| Formula | Symmetry | System | Theory | Ionization potential [eV] |
|---|---|---|---|---|
| monoclinic BiScPtO5(22-1) slab | No. 14 | - | ML-DFT-r2SCAN | 5.41 |
| orthorhombic Fe2MoO6(100) slab | No. 60 | - | ML-r2SCAN+U | 7.49 |
| orthorhombic tin(II) bromide (SnBr2) | No. 29 | (110) slab | ML-r2SCAN+rVV10 | 6.32 |
| monoclinic Y4MgPtO8(102) slab | No. 4 | - | ML-DFT-r2SCAN | 4.50 |
| C4H8Cl3NO | Cc | (001) surface | ML-r2SCAN+rVV10 | 6.54 |
| tetragonal BeSnP2(112) slab | No. 115 | - | ML-DFT-r2SCAN | 5.46 |
| orthorhombic GeBrF(101) slab | No. 62 | - | ML-r2SCAN+D4 | 6.66 |
| orthorhombic YTiNbO6(010) slab | No. 33 | - | ML-r2SCAN+U | 7.50 |
| Mg3Zn3Ge4Te7Se3S2 | P2 | (111) surface | ML-r2SCAN+rVV10 | 5.44 |
| monoclinic LiSbSeO(10-2) slab | No. 11 | - | ML-r2SCAN+rVV10 | 5.03 |
| V16CSe15 | Fmm2 | (111) surface | ML-DFT-r2SCAN | 4.51 |
| Li10Ca4O9 | P42/nmc | (101) surface | ML-DFT-r2SCAN | 3.97 |
| monoclinic Na3Mg2UTe6(100) slab | No. 12 | - | ML-r2SCAN+rVV10 | 4.96 |
| orthorhombic lanthanum oxide (La2O3) | No. 62 | (101) slab | ML-r2SCAN+rVV10 | 4.97 |
| monoclinic La2CaHfS6(11-2) slab | No. 14 | - | ML-r2SCAN+rVV10 | 5.91 |
| chalcopyrite GaSb0.5As0.5(110) slab | - | - | ML-DFT-r2SCAN | 4.91 |
| orthorhombic Y3PuO7(011) slab | No. 20 | - | ML-DFT-r2SCAN | 5.43 |
| orthorhombic MgHgPtO4(013) slab | No. 74 | - | ML-DFT-r2SCAN | 5.46 |
| orthorhombic rhodium phosphate (RhPO4) | No. 63 | (112) slab | ML-DFT-r2SCAN | 6.81 |
| orthorhombic YGa4N5(100) slab | No. 29 | - | ML-DFT-r2SCAN | 4.47 |
| orthorhombic LiTlPbO4(110) slab | No. 74 | - | ML-DFT-r2SCAN | 6.49 |
| orthorhombic BaZn2O3(011) slab | No. 71 | - | ML-DFT-r2SCAN | 3.22 |
| orthorhombic HgBeAsI(001) slab | No. 51 | - | ML-r2SCAN+rVV10 | 5.62 |
| orthorhombic InWN3(110) slab | No. 67 | - | ML-DFT-r2SCAN | 5.92 |
| rhombohedral LuAgO2(0001) slab | No. 166 | - | ML-DFT-r2SCAN | 4.24 |
| rhombohedral KNa2NbS4(0001) slab | No. 166 | - | ML-DFT-r2SCAN | 4.18 |
| monoclinic RbCaAsTe3(100) slab | No. 14 | - | ML-r2SCAN+rVV10 | 4.00 |
| orthorhombic Rb2HPO3(100) slab | No. 62 | - | ML-r2SCAN+U | 4.80 |
| triclinic BaCu2SiSeS3(010) slab | No. 1 | - | ML-r2SCAN+rVV10 | 4.84 |
| CdScCrS4 | Imma | (110) surface | ML-DFT-r2SCAN | 5.74 |
| monoclinic AgBiSnSe3(30-1) slab | No. 11 | - | ML-r2SCAN+rVV10 | 4.93 |
| triclinic Ag2Zn2F7(011) slab | No. 2 | - | ML-DFT-r2SCAN | 7.55 |